Properties predicted by machine learning for possibly hypothetical materials

| Compound | Space group | Theory | High-frequency dielectric constant ε∞ |
|---|---|---|---|
| C12H32N2O20P4Sn6 | No. 2 | ML-DFT-HSE06 | 2.93 |
| BrNa6O5V | No. 79 | ML-DFT-r2SCAN | 2.77 |